crystal & space group & case & method & remark & result \\
\hline
Sr3P4 & Fdd2 & - & ML-r²SCAN+rVV10 & - & conduction-band effective mass 0.69 m_0 \\
As & #166 & dilute-limit W incorporation & ML-r²SCAN+rVV10 & - & dissolution energy from the elemental solute 2.35 eV \\
Co(0001) on YSi(010) (CrB structure) & - & - & ML-r²SCAN+rVV10 & this method failed a lab check & work of separation 2.71 J/m^2 \\
CsTaSn2W6SeS15 & #82 & point defect H_i & ML-r²SCAN+rVV10 with HSE06 band edges & further charges may be stable & E(+/0) - E_VBM 1.05 eV \\
Ba3As14 & #14 & point defect I_As & ML-hybrid DFT (HSE06) & further charges may be stable & E(0/-) - E_VBM 1.49 eV \\
Cu3In gate on a-Al2O3 & - & - & ML-DFT (r2SCAN) & a learned potential made the glass & work of separation with slabs frozen at the interface geometry 0.58 J/m^2 \\
a-Ga0.8B0.2O1.5/GaN gate stack & - & - & ML-r²SCAN with hybrid band edges & a learned potential made the glass; this method failed a lab check & conduction band offset (Ga0.8B0.2O1.5 relative to GaN) 0.95 eV \\
t-HfO2 (100) deposited on cubic LaMg (110) & - & - & ML-r²SCAN+rVV10 & this method failed a lab check & work of separation 2.08 J/m^2 \\
Mn3O2(TeO3)2 & #15 & - & ML-r²SCAN+U+rVV10 & - & heat of formation -1.63 eV atom⁻¹ \\
Ni4Ti5 & #139 & - & ML-r²SCAN+rVV10 & - & shear modulus G 50 GPa \\
Pb (111) deposited on molybdite-structured MoO3 (100) & - & - & ML-r²SCAN+rVV10 with HSE06 band edges & - & n-type barrier height 0.42 eV \\
YAg2Zn4 & I4/mmm & (001) surface & ML-RPBE & - & E_ads(H) from RPBE 0.06 eV \\
trigonal PtSe2 (0001)/cubic ScAuSn (110) & - & - & ML-r²SCAN+rVV10 with HSE06 band edges & this method failed a lab check & n-type barrier height 0.10 eV \\
Ca2Ru(OH)8 & #14 & - & ML-hybrid DFT (HSE06) & - & optical permittivity ε_opt 3.03 \\
Cu3NiMg4 & #123 & - & ML-DFT (r2SCAN) & - & plasma energy ħω_p 7.27 eV \\
orthorhombic Na3AgO2 (112) on top of orthorhombic SrCaSi (001) & - & - & ML-r²SCAN+rVV10 with HSE06 band edges & - & valence band step from SrCaSi to Na3AgO2 -1.69 eV \\